{"formula": "Sc2Mn3Te3O16", "sg": "Cm", "xc": "ML-HSE06", "predicted bandgap energy [eV]": 2.12}
{"formula": "FeRe2RuO4", "sg": "P42nm", "xc": "ML-r2SCAN+U", "heat of formation [eV atom⁻¹]": -1.08}
{"formula": "amorphous Si0.7Zn0.3O1.7 on GaN", "xc": "ML-r2SCAN with hybrid band edges", "remark": "a learned potential made the glass; this method failed a lab check", "ΔEc (Si0.7Zn0.3O1.7 relative to GaN) [eV]": 2.64}
{"formula": "AgCd2AlSe4", "sg": "I-42m", "case": "Ag on the Cd site", "xc": "ML-HSE06", "remark": "further charges may be stable", "acceptor ionization energy (0/−) [eV]": 0.43}